## monolayer PtTe2 on VN(100)
ML-r2SCAN+rVV10 with HSE06 band edges results
remark: this method failed a lab check
Φ_Bn: 0.51 eV

## Sc4NbZnPt5Au (R-3m)
ML-r²SCAN results
ħω_p: 3.43 eV

## amorphous gallium-germanium (73 at.% Ga and 27 at.% Ge)
ML-HSE06 results
remark: a learned potential made the glass
estimated energy gap excluding band tails: 1.82 eV

## amorphous germanium-selenium-sulfur (18 at.% Ge, 37 at.% Se and 45 at.% S)
ML-HSE06 results
remark: a learned potential made the glass
estimated energy gap excluding band tails: 2.75 eV

## Ag2BiInS4 (P2/c)
ML-r2SCAN+rVV10 results
B_0: 76 GPa

## PdY2Zn (Pbca)
ML-r²SCAN results
intrinsic resistivity at 300 K: 89 uOhm cm

## CuYbZn2 (Cmcm), (100) slab
ML-r²SCAN results
specific surface energy: 1.23 J/m^2

## MgSi2Ni7 (Cmmm)
ML-r²SCAN results
ħω_p: 3.56 eV

## Te in Cu at 550 K
ML-r²SCAN results
Gibbs free energy of grain boundary segregation: -0.95 eV

## N2Ra6Se3 (R-3c), (0001) slab
ML-r²SCAN results
ionization potential: 3.11 eV

## YIr2Si (I41/amd), (118) surface
ML-r²SCAN results
specific surface energy: 1.95 J/m^2

## In4Ir2Y5 (Pbam)
ML-r²SCAN results
formation energy: -0.77 eV atom⁻¹

## Br2FN3Sr6 (P-3m1), (01-13) slab, from the bulk band edges
ML-r²SCAN results
ionization potential: 3.09 eV

## CdCuO5Se (C2/c)
ML-HSE06 results
estimated energy band gap: 3.21 eV

## FO6Sr4 (I4_1/amd), vacancy-mediated oxygen self-diffusion, path: the easiest
ML-r2SCAN on a learned potential's paths results
migration barrier: 0.94 eV

## UTeS (Pnma)
ML-r²SCAN results
ħω_p: 0.51 eV